Estimated by a model fitted to DFT

[estimated HSE06] 3C-SiC, Cl occupying one C site and Ga on the Si sublattice on neighbouring sites: pair binding energy for a Fermi level at mid-gap = 2.12 eV
[ML-HSE06] wurtzite AlN, substitutional Si on the N sublattice beside Li substituting for Al: charge-neutral pair binding energy = 3.96 eV
[ML-predicted HSE06] InGaZnO4 (space group P2/m), complex of an interstitial Co atom and Al on the Zn sublattice at nearest-neighbour separation, an ordered alloy: pair binding energy (Al_Zn(+1) + Co_i(+2) → Al_Zn–Co_i(+3)) = -0.91 eV
[ML-estimated HSE06] monoclinic ZrO2 (space group P21/c), complex of Hf replacing a Zr atom and an extra, interstitial Fe atom: fixed-charge binding energy for Hf_Zr(0) + Fe_i(+1) → Hf_Zr–Fe_i(+1) = -0.01 eV
[ML-estimated HSE06] silicon, first-neighbour pair formed by interstitial Ni and substitutional Pd on the Si site: binding energy (positive if they attract) (Fermi level at the conduction band's bottom) = 0.53 eV
[ML-HSE06] bulk hexagonal BN, Mn on B's site next to interstitial Li: energy lowering upon pairing, Mn_B(-1) + Li_i(+1) → Mn_B–Li_i(0) = 2.18 eV
[estimated HSE06] anatase TiO2, first-neighbour pair formed by Hf on the Ti sublattice and N at a site normally held by O: complex binding energy with E_F at the conduction band's bottom = -0.22 eV
[ML-estimated HSE06] rutile GeO2, complex of Ca substituting for Ge and a vacancy on the Ge site: fixed-charge binding energy for Ca_Ge(-2) + v_Ge(-3) → Ca_Ge–v_Ge(-5) = -0.82 eV
[ML-predicted HSE06] zinc-blende GaP, substitutional C on the P sublattice next to substitutional Zn on the Ga sublattice: charge-neutral pair binding energy = -0.17 eV
[estimated HSE06] hexagonal La2O3, B on La's site next to Re on La's site: binding energy (positive if they attract) (Fermi level at the conduction band's bottom) = 0.02 eV
[surrogate HSE06 hybrid DFT] zinc-blende GaAs (space group F-43m), interstitial H next to interstitial vanadium (V, which isn't a vacancy): pair binding energy (energy cost of separating the pair) for Fermi level in the middle of the gap = 0.89 eV
[surrogate HSE06] antiferrodistortive SrTiO3, nearest-neighbour configuration of the Ni-on-Sr substitution and the Nb-on-Ti substitution: energy lowering upon pairing, Nb_Ti(+1) + Ni_Sr(+1) → Nb_Ti–Ni_Sr(+2) = -0.04 eV
[ML-predicted HSE06] wurtzite ZnO, Sn_Zn-Zn_i complex: pair binding energy at total charge +4 = -1.9 eV
[surrogate HSE06] cuprite Cu2O, nearest-neighbor pair of the oxygen vacancy and lithium in place of one copper atom: binding energy (attraction positive) for Li_Cu(0) + v_O(0) → Li_Cu–v_O(0) = -0.27 eV
[ML-predicted HSE06] Si2N2O (space group Cmc21), tin on the silicon site next to a missing oxygen atom: binding energy of the 0 complex = 1.88 eV
[ML-HSE06] zinc-blende ZnS, Ag on Zn's site next to Mg on Zn's site: pair binding energy for a Fermi level at the valence band's top = 0.08 eV